Task: estimate the ML-r2SCAN meta-GGA result for a (0001)-oriented surface of Pt3Ni2 in P6_3/mmc.
Answer: adsorption energy of S by r2SCAN -0.91 eV